| Formula | Space group | System | Theory | Result |
|---|---|---|---|---|
| Hf6Au7(0001) | R-3m | - | ML-RPBE | energy of hydrogen adsorption with the revised Perdew–Burke–Ernzerhof (RPBE) functional -0.52 eV |
| Sr2V5Ge3MoN(0 1 0) | Cmcm | - | ML-RPBE | energy of chlorine adsorption with the revised Perdew–Burke–Ernzerhof (RPBE) functional -2.27 eV |
| HfIrAl(1 0 0) | Amm2 | - | ML-r²SCAN | meta-GGA (r2SCAN) adsorption energy for *H -0.71 eV |
| Rb2AgLuF6(1 2 0) | I4/m | - | an ML model of the study of adsorption in HSE06 (starting from r²SCAN's structures) | energy of adsorption of CO from the Heyd–Scuseria–Ernzerhof (HSE06) functional -0.53 eV |
| UO(1 0 0) | Pm-3m | - | ML-BEEF-vdW, on RPBE's structures | BEEF-vdW-computed energy of adsorption for CO -1.87 eV |
| ZrPtZn4(0 1 1) | Pmma | - | ML-RPBE | energy of hydrogen adsorption with the revised Perdew–Burke–Ernzerhof (RPBE) functional -0.44 eV |
| Ge2Ir4O3(10-14) | R-3m | - | ML-r²SCAN | meta-GGA (r2SCAN) adsorption energy for *C 2.09 eV |
| AgZn5(2 0 -1) | Cm | - | ML-r²SCAN | NH3 adsorption energy (r2SCAN) -0.55 eV |
| MgZr4N5(2 0 1) | C2/m | - | ML-RPBE | energy of nitrogen adsorption with the revised Perdew–Burke–Ernzerhof (RPBE) functional 0.61 eV |
| CaMgIn4S8 | R3m | (11-20) surface | ML-r²SCAN | meta-GGA (r2SCAN) adsorption energy for *H 0.14 eV |
| Cu2C | R-3m | (0001) surface | ML-r²SCAN | meta-GGA (r2SCAN) adsorption energy for *H -0.09 eV |
| U3TaSn5(10-10) | P63/mcm | - | ML-RPBE | energy of hydrogen adsorption with the revised Perdew–Burke–Ernzerhof (RPBE) functional -0.28 eV |
| Ga4Cu32AgPt3(1 0 0) | P4/m | - | ML-RPBE | energy of hydrogen adsorption with the revised Perdew–Burke–Ernzerhof (RPBE) functional -0.21 eV |
| Tm2FeZr2O8(1 1 -2) | Cm | - | an ML model of the study of adsorption in HSE06 (starting from r²SCAN's structures) | energy of adsorption of OH from the Heyd–Scuseria–Ernzerhof (HSE06) functional -0.53 eV |
| BaS(10-10) | P63mc | - | an ML model of the study of adsorption in HSE06+D4 (starting from r²SCAN's structures) | hydrogen adsorption energy E_ads at the HSE06-D4 level 1.02 eV |
| CoAgSe(1 2 0) | Pmn21 | - | an ML model of the study of adsorption in HSE06 (starting from r²SCAN's structures) | hydrogen adsorption energy calculated with the HSE06 hybrid functional 0.07 eV |
| HfV2Pd9 | I4/mmm | (112) surface | an ML model of the study of adsorption in HSE06+D4 (starting from r²SCAN's structures) | fluorine adsorption energy E_ads at the HSE06-D4 level -1.73 eV |
| Fe3Pd3Pt2(1 1 1) | Pmmm | - | ML-RPBE | energy of nitrogen adsorption with the revised Perdew–Burke–Ernzerhof (RPBE) functional 0.35 eV |
| Ru2Nb5Si | Pbam | (201) surface | an ML model of the study of adsorption in HSE06+D4 (starting from r²SCAN's structures) | hydrogen adsorption energy E_ads at the HSE06-D4 level -1.32 eV |
| ordered AuGa1.5Al0.5(0 0 1) | P-4m2 | - | ML-r²SCAN | meta-GGA (r2SCAN) adsorption energy for *H 0.00 eV |
| Sr4TiGa5Au6(01-11) | P3m1 | - | ML-RPBE | energy of sulfur adsorption with the revised Perdew–Burke–Ernzerhof (RPBE) functional -2.02 eV |
| Co8GaGe | Amm2 | (015) surface | ML-RPBE | energy of hydrogen adsorption with the revised Perdew–Burke–Ernzerhof (RPBE) functional -0.50 eV |
| ScCo12As10S16(1 0 0) | Pm-3n | - | ML-r²SCAN | meta-GGA (r2SCAN) adsorption energy for *H -0.38 eV |
| Fe13Si2(1 1 -1) | C2/m | - | ML-r²SCAN | meta-GGA (r2SCAN) adsorption energy for *F -1.51 eV |